formula; theory; remark; work of separation (WoS) [J/m^2]
orthorhombic W₂C(010)/tetragonal Ba₂PbO₄(110), lattice match 3; ML-r2SCAN+rVV10; this method failed a lab check; 3.3